{"compound": "Cu2P3 (010)", "space_group": "C2/m, no. 12", "system": "from the bulk band edges", "method": "ML-DFT-r2SCAN", "valence band maximum below the vacuum level [eV]": 5.04}
{"compound": "AlZr3N4", "space_group": "Pm-3m", "system": "(110) surface", "method": "ML-r2SCAN+rVV10", "electron work function [eV]": 2.53}
{"compound": "Ta2NbAu8", "space_group": "C2/m, no. 12", "method": "ML-DFT-r2SCAN", "predicted energy gap [eV]": 0.00}
{"compound": "AlZr6Ru7", "space_group": "R-3, no. 148", "method": "ML-DFT-r2SCAN", "predicted energy gap [eV]": 0.00}